# Surrogate-model predictions (not first-principles results)

[ML-DFT (r2SCAN)] Ni2 O4 Pb1(100) (Pnma): ionization energy = 5.3 eV
[ML-DFT (r2SCAN)] Cu1 O4 Se1 (C2/c) (remark: without LO-TO splitting): highest zone-center phonon frequency = 879 cm-1
[ML-G0W0 with spin-orbit coupling] Fr2 Te5 (C2/m): predicted band gap = 1.1 eV
[ML-DFT-PBEsol] Gd1 Nd2 Os2 (Immm): shear modulus = 29 GPa
[ML-r²SCAN+rVV10 with HSE06 band edges] Mo (110)/LaGaO3 (120) interface: electron barrier = 1.9 eV
[ML-DFT (r2SCAN)] Ni–Y–Hf–Ta glass (58 at.% Ni, 24 at.% Y, 16 at.% Hf and 2 at.% Ta) (remark: a learned potential made the glass; the modulus is about 15% above a fully relaxed glass's): Young's modulus = 74 GPa
[ML-r²SCAN with HSE06's shift] amorphous Si0.46Al0.29Ca0.25Ox (remark: a learned potential made the glass; this method failed a lab check): predicted Tauc gap = 6.5 eV
[ML-hybrid DFT (HSE06)] Ga3 Mg1 O24 Se6 (R3): predicted band gap = 0.2 eV